Estimated by a model fitted to DFT

ML-estimated HSE06 gives the (Be_Hf + Ti_Hf) complex in monoclinic HfO2 a binding energy (positive if they attract) (Fermi level at the host's own trapped hole's level) of 0.26 eV.